Estimates, from a fitted model

Columns: ML-estimated dielectric constant; ML-estimated band gap [electron volts]
EuTaS4 is 17.0 1.42
CaRe2O6 is 17.9 0.39
Tb2SiO5 is 11.4 6.15
Al0.2Ga0.8Cl3 is 4.19 5.71
Sr5Ta2.66Nb1.34O15 is 33.8 4.13
Li3Y2Al9C9 is 29.0 1.61
CrNiPC8O8 is 4.20 3.09
Sc0.9Y0.1PO4 is 9.9 6.94
CaGeNiO5 is 14.2 1.74
Sr2MgC2O7 is 8.3 6.63
MnCr0.1Al1.9O4 is 8.6 4.37
MoHgSeO6 is 15.6 3.44
Sr2SiS4 is 11.1 3.87
Pr2Re2O7 is 19.1 0.90
Sr2LiReO6 is 21.4 2.47
Sr3NdTa3O12 is 28.1 4.43
O5P2Sr is 7.2 6.37
K12Fe6Ag4TeO20 is 9.9 2.25
Ba2Ce0.018Nb0.97O6.036Ta0.03Tb is 41.1 3.73
MnPbIr2O6 [Cmc21] is 20.7 0.79
PbSn0.4Ti0.6O3 is 702 3.35
PrH3 is 20.2 2.20
Ca12YbB3As4O12 is 12.9 2.54
K2GaS3 is 7.6 3.26